At the ML-r2SCAN with HSE06 band edges level, Bi_{i} in Bi12SnO20 (I23) (under the most favorable growth conditions for the defect) (remark: further charges may be stable) shows a defect formation energy with EF halfway between the VBM and CBM of 2.16 eV.
At the ML-r2SCAN+rVV10 with HSE06 band edges level, Nb on W's site in WMoSe4 (P-6m2) (in the growth that favours it most) (remark: further charges may be stable) shows a defect formation energy with EF halfway between the VBM and CBM of -0.34 eV.
At the ML-r2SCAN+rVV10 with HSE06 band edges level, Be on In's site in BeInAsSe (R3m) (in the growth that favours it most) (remark: further charges may be stable) shows a defect formation energy with EF halfway between the VBM and CBM of -0.09 eV.
According to ML-r2SCAN+rVV10 with HSE06 band edges, Te_{Si} in silicon ditelluride (P21/c) (under the most favorable growth conditions for the defect) (remark: further charges may be stable) has a defect formation energy with EF halfway between the VBM and CBM of 1.21 eV.
According to an ML model of the study of a defect (r2SCAN, against HSE06's band edges, with one trapped carrier's self-interaction removed), Sn_{Ta} in bismuth tantalate (Pnna) (remark: further charges may be stable) has a ΔHf of the defect at EF = E_VBM + Eg/2 in its most favorable growth limit of 0.12 eV.
According to ML-r2SCAN+rVV10 with HSE06 band edges, F_{Te} in Hg2CdSiTe2Se2 (C2) (under the most favorable growth conditions for the defect) (remark: further charges may be stable) has a defect formation energy with EF halfway between the VBM and CBM of 1.01 eV.
According to ML-r2SCAN+rVV10 with HSE06 band edges, O_{S} in InSiS3 (C2/m) (under the most favorable growth conditions for the defect) (remark: further charges may be stable) has a defect formation energy with EF halfway between the VBM and CBM of 0.90 eV.
At the ML model of the study of a defect (r2SCAN, against HSE06's band edges, with one trapped carrier's self-interaction removed) level, Zr on Zn's site in ZnAlPS (P3m1) (remark: further charges may be stable) shows a ΔHf of the defect at EF = E_VBM + Eg/2 in its most favorable growth limit of 2.10 eV.